Approximate values from a learned model for real and hypothetical materials:

ML-r2SCAN gives Mg3BN3 (R3c) a predicted band gap of 2.06 eV.

ML-r2SCAN predicts that ZrAs2O7 (No. 2) has a predicted band gap of 4.81 eV.